Surrogate-model predictions for real and hypothetical materials (not first-principles results):

Q: What does ML-r2SCAN+U give for MoIn2CoO6 (R3, No. 146) (T = 300 K)?
A: The isotopically pure lattice thermal conductivity is 8.9 W/(m·K).

Task: estimate the ML-r2SCAN+rVV10 with HSE06 band edges result for CdS(110) (F-43m) with a W2C(010) (Pbcn) overlayer (remark: this method failed a lab check).
Answer: Φ_Bn 0.06 eV